crystal, symmetry, method, shear modulus [GPa]
LaPtSb₂, P4/nmm, ML-r2SCAN+rVV10, 31